Estimates, from a fitted model

Columns: ML-estimated lattice parameter a [Å]; ML-estimated elastic modulus E [GPa]; ML-estimated bulk modulus [GPa]; ML-estimated thermal conductivity [W/(m K)]; ML-estimated characteristic Debye temperature [kelvins]
tetragonal BaHf0.03Ti0.97O3 (space group P4mm, No. 99), 3.945 196 123 3.75 420
tetragonal TeNiPO (space group P4/nmm, No. 129), 4.297 55 39.2 9.0 220
tetragonal Pr2SbO2 (space group I4/mmm, No. 139), 3.972 82 73 9.8 250
cubic Sc0.8V0.2N0.81O0.16 (space group Fm-3m, No. 225), 5.407 301 189 7.0 670
hexagonal ScFeS3 (space group P6_3/mmc, No. 194), 5.972 81 64 2.86 330
GaH4NF4 (space group P42/mbc), 5.709 56 34.5 2.84 420
hexagonal YbMn6Si6 (space group P6/mmm, No. 191), 5.761 275 157 5.2 600
cubic Zr2CuW3 (space group Fd-3m, No. 227), 6.61 206 204 18.3 300
AgRuO3 (space group R-3), 5.323 70 106 2.85 260
cubic PrAl3F12 (space group Fm-3c, No. 226), 8.68 132 88 4.08 510
cubic Fe3Sb4(OF)6 (space group I-43m, No. 217), 9.38 69 63 1.69 310
Hf2.6Sn3W2.4 (space group P63/mcm), 7.11 184 151 7.3 260
Nb2OsNi (space group P63/mmc), 3.970 239 248 16.9 330
trigonal Mg4MnS5 (space group P3m1, No. 156), 6.098 93 68 3.35 430
hexagonal CaCdSi (space group P-62m, No. 189), 7.33 99 60 2.50 350
tetragonal SrGa4Au2 (space group P4/ncc, No. 130), 8.33 78 81 22.6 230